Gd2Ti2PbWO11 (space group P-1) | ML-r²SCAN shifted to the HSE06 gap+SOC | Δn at 589 nm: 0.06
C9H7BrO4 (space group P1) | ML-r²SCAN+rVV10 shifted to the HSE06 gap | Δn at 589 nm: 0.5